Calculated results with some random noise added

approximate HSE06 predicts that F on O's site next to F on O's site in α-quartz SiO2 (remark: the host may rearrange around F_O(0)) has a binding energy, neutral complex from neutral partners of 3.94 eV.
approximate HSE06 gives a complex of Zr substituting for Hf and interstitial O in monoclinic HfO2 (P21/c) a binding energy of the pair in charge state 0 of 0.05 eV.
approximate HSE06 predicts that a nearest-neighbor pair of Ta on the Hf site and Al substituting for Zr in HfZrO4 (Pc) (an ordered alloy) has a binding energy (positive if they attract) (Al_Zr(-1) + Ta_Hf(-1) → Al_Zr–Ta_Hf(-2)) of -0.01 eV.
approximate HSE06 predicts that a single B atom replacing C as a nearest neighbour of Si substituting for C in 4H-SiC (P63mc) has a binding energy with the Fermi level at mid-gap of 0.24 eV.
approximate HSE06 gives Ge substituting for Ga next to Li on the Ga site in wurtzite GaN an energy gain upon Ge_Ga(+1) + Li_Ga(-1) → Ge_Ga–Li_Ga(0) of 1.08 eV.
approximate HSE06 predicts that the nearest-neighbour configuration of an extra H atom between lattice sites and the V_Al defect in sapphire (Al2O3) (remark: v_Al can rearrange into a lower defect) has a charge-neutral pair binding energy of 7.09 eV.